Estimates for ideal, clean interfaces

Formula, Functional, Remark, Ideal work of separation [J m⁻²]
Pm-3n Nb3Pt(100) on P-3m1 Rb2PtC2(10-10), ML-r²SCAN+rVV10, this method failed a lab check: work of separation, 1.6
Cmcm AgCuS(001) on F-43m AlAs(111)A, ML-r²SCAN+rVV10, -, 2.07
Mo₃Ga (110) [Pm3̄n]/NdPt₂ (110) [Fd3̄m] stack, ML-r²SCAN+rVV10, -, 4.13
film of CuPd (110) on diniobium carbide (0001), ML-r²SCAN+rVV10, "this method has passed no lab check, and failed one on pairs that react", 4.65
CuPd(110) on Si3N4(0001) (α-silicon nitride structure), ML-r²SCAN+rVV10, this method failed its lab check, 1.71
film of beryllium (0001) on zinc fluoride (110), ML-r²SCAN+rVV10, this method failed a lab check: a work of adhesion's change between two substrates, 0.69
film of osmium (0001) on Ca-terminated calcium zirconate (010), ML-r²SCAN+rVV10, this method failed a lab check: a work of adhesion's change between two substrates, 1.27
I4/mmm MoSi2(110) on Cmcm ScSi(010), ML-r²SCAN+rVV10, -, 2.8
iridium triarsenide (100) [Im3̄]/cesium auride (100) [Pm3̄m] stack, ML-r²SCAN+rVV10, -, 1.18
aluminum diboride (101̄1) [P6/mmm]/germanium selenide (100) [Pnma] stack, ML-r²SCAN+rVV10, this method failed a lab check: work of separation, 0.58
film of nickel monoaluminide (110) on lead fluoride (111), ML-r²SCAN+rVV10, this method failed a lab check: a work of adhesion's change between two substrates, 1.08
V₃Sn (110) [Pm3̄n]/indium(I) iodide (010) [Cmcm] stack, ML-r²SCAN+rVV10, this method failed a lab check: work of separation, 1.89
nickel subsulfide (101̄1) [R32]/rubidium fluoride (100) [Fm3̄m] stack, ML-r²SCAN+rVV10, this method failed a lab check: work of separation, 0.39
titanium(III) oxide (0001) [R3̄c]/boron nitride (0001) [P6₃/mmc] stack, ML-r²SCAN+rVV10, this method failed a lab check: work of separation, 0.54
Fm-3m NbN(100) on P-3m1 BaMg2P2(0001), ML-r²SCAN+rVV10, this method failed a lab check: work of separation, 1.09
lanthanum tristannide (111) [Pm3̄m]/potassium manganese fluoride (111) [Pm3̄m] stack, ML-r²SCAN+rVV10, this method failed a lab check: work of separation, 1.1
Pm-3m MgPd(110) on Fm-3m Co2MnGa(110), ML-r²SCAN+rVV10, -, 3.16
tungsten carbide (112̄0) [P6̄m2]/samarium oxysulfide (011̄1) [P3̄m1] stack, ML-r²SCAN+rVV10, this method failed a lab check: work of separation, 1.73
film of silver (111) on tantalum disilicide (101̄1), ML-r²SCAN+rVV10, "this method has passed no lab check, and failed one on pairs that react", 2.29
film of palladium (111) on niobium disilicide (0001), ML-r²SCAN+rVV10, "this method has passed no lab check, and failed one on pairs that react", 4.34
P213 FeSi(110) on Fm-3m BaF2(110), ML-r²SCAN+rVV10, -, 0.67
Pnma Nb2C(100) on Cm InGa3N4(010) [wurtzite (11-20)], ML-r²SCAN+rVV10, this method failed a lab check: work of separation, 3.13
Fm-3m Al(100) on R-3m NaYS2(10-14), ML-r²SCAN+rVV10, this method failed a lab check: work of separation, 0.61
rhodium (110) [Fm3̄m]/palladium (100) [Fm3̄m] stack, ML-r²SCAN+rVV10, -, 3.8